Au2TiVBi4 in P-6m2 by ML-r2SCAN → bulk modulus B 75 GPa